Surrogate-model predictions

ML-predicted r2SCAN+rVV10 predicts that chromium dioxide (110)/molybdenum phosphide (10-11) has a work of separation of 2.4 J/m².
ML-predicted r2SCAN+rVV10 predicts that niobium diboride (11-20)/SrTl(110) has a work of separation of 2.1 J/m².
ML-predicted r2SCAN+rVV10 predicts that PtSb(10-11)/dizirconium silicide (101) has a work of separation of 3.3 J/m².
ML-predicted r2SCAN+rVV10 gives Hf<sub>2</sub>N<sub>2</sub>S(0001)/Cs<sub>2</sub>HgO<sub>2</sub>(110) a work of separation of 1 J/m².
ML-predicted r2SCAN+rVV10 predicts that palladium silicide (10-10)/cadmium telluride (110) (remark: this method failed a lab check: work of separation) has a work of separation of 1.2 J/m².
ML-predicted r2SCAN+rVV10 predicts that I4/mmm Y2BiO2(101) on Im-3m Fe(111) has a work of separation of 1.8 J/m².
ML-predicted r2SCAN+rVV10 gives rhodium(110)/tin sesquisulfide (001) (remark: this method failed a lab check: work of separation) a work of separation of 2.3 J/m².
ML-predicted r2SCAN+rVV10 predicts that Zr<sub>2</sub>Se(100)/rhombohedral indium monoselenide (0001) (remark: this method failed a lab check: work of separation) has a work of separation of 0.8 J/m².
ML-predicted r2SCAN+rVV10 gives LiGa(100)/titanium nitride (100) a work of separation of 1.5 J/m².
ML-predicted r2SCAN+rVV10 gives Fm-3m GdSb(100) on Fm-3m Au(100) a work of separation of 1.8 J/m².
ML-predicted r2SCAN+rVV10 gives Fm-3m PtIn2(110) on P63/mmc Ru2B3(10-11) a work of separation of 2.8 J/m².
ML-predicted r2SCAN+rVV10 gives Pd<sub>4</sub>Se(100)/TaIr<sub>3</sub>(110) a work of separation of 4.8 J/m².